Estimates from a network trained on simulations for possibly hypothetical materials (not first-principles results).

With ML-r²SCAN, we obtain for IrCaSi3 (Pnma) a formation energy of -0.7 eV per atom.
With ML-r²SCAN, we obtain for IrCoNi2 (Cmcm) a formation energy of 0.0 eV per atom.